Values estimated by a neural network for materials that may not exist.

We ran ML-r²SCAN with HSE06 band edges on O-site Cl in InBO₃ [R-3c, No. 167] (remark: further charges may be stable) and found that its donor level (+1/0) above Ev is 4.51 eV.